# Neural-network predictions for possibly hypothetical materials (not first-principles results)

Zr-Mo-Ni compound ZrMo₂Ni₉ (No. 166); ML-r2SCAN; estimated band gap: 0.00 eV
Ag-Pd compound AgPd₅ (No. 3); ML-r2SCAN; bulk modulus: 165 GPa
Co(0001) on LaScO₃(001); ML-r2SCAN+rVV10 (remark: this method failed a lab check); work of separation: 1.55 J/m²
SiYON glass (20.9 at.% Si, 19.3 at.% Y, 38.3 at.% O and 21.6 at.% N); ML-r2SCAN (remark: a learned potential made the glass); formation energy: -2.64 eV/atom
cubic Ag₃PO₄(110)/cubic PbSe(110); ML-r2SCAN+rVV10 with HSE06 band edges; valence offset (film less substrate): -1.28 eV
Zr-Ni compound Zr₃Ni (No. 167), (112̄3) facet; ML-PBEsol; surface energy: 1.83 J/m2
single-layer PdS₂ on a HfSiS electrode; ML-r2SCAN+rVV10 with HSE06 band edges (remark: this method failed a lab check); electron barrier: 0.76 eV
Ru₂B₃/O-terminated diamond(001) stack; ML-r2SCAN; interface energy: -1.78 J/m²
aluminum magnesium germanium silicon oxide glass (Al₀.₆₂Mg₀.₂₃Ge₀.₁₂Si₀.₀₃O₁.₄₆); ML-r2SCAN+rVV10 (remark: a learned potential made the glass); density: 3.32 g/cm³
MgGaSi₉Mo₃Ru (No. 164); ML-r2SCAN; estimated band gap: 0.00 eV
indium tin gallium oxide InSnGaO₆ (No. 102); ML-HSE06; estimated band gap: 2.11 eV
Os(0001) on HfGeO4(001) (scheelite structure); ML-r2SCAN+rVV10 with HSE06 band edges; electron barrier: 2.32 eV